Estimated by a model fitted to DFT

{"formula": "W(110) [Im-3m] on top of AgGaS2(110) [I-42d]", "xc": "ML-predicted r²SCAN+rVV10", "remark": "this method failed a lab check: work of separation", "work per unit area to separate the interface into two free surfaces [J/m^2]": 2.79}
{"formula": "Ti3AlC(100) [Pm-3m] on top of Ca(100) [Fm-3m]", "xc": "ML-predicted r²SCAN+rVV10", "work per unit area to separate the interface into two free surfaces [J/m^2]": 1.57}
{"formula": "La(001)–AlPO4(10−12) (berlinite structure) interface", "xc": "ML-predicted r²SCAN+rVV10", "remark": "this method failed a lab check: a work of adhesion's change between two substrates", "reversible work per unit area to separate the interface into two free surfaces [J/m^2]": 1.27}
{"formula": "RbN3(001) [I4/mcm] on top of PbS(100) [Fm-3m]", "xc": "ML-predicted r²SCAN+rVV10", "work per unit area to separate the interface into two free surfaces [J/m^2]": 0.33}
{"formula": "Zr(10-11) [P63/mmc] on top of Pd(111) [Fm-3m]", "xc": "ML-predicted r²SCAN+rVV10", "work per unit area to separate the interface into two free surfaces [J/m^2]": 5.17}
{"formula": "Ni(001)–B-terminated Mo2B(001) (CuAl2 structure) interface", "xc": "ML-predicted r²SCAN+rVV10", "remark": "this method has passed no lab check, and failed one on pairs that react", "reversible work per unit area to separate the interface into two free surfaces [J/m^2]": 4.52}
{"formula": "F-43m SiGe(110) on Pm-3m LaAlO3(110)", "xc": "ML-predicted r²SCAN+rVV10", "work per unit area to separate the interface into two free surfaces [J/m^2]": 2.03}
{"formula": "PbI2(0001) [P63mc] [4H polytype] on top of Cu2ZnGeSe4(001) [I-42m]", "xc": "ML-predicted r²SCAN+rVV10", "work per unit area to separate the interface into two free surfaces [J/m^2]": 0.25}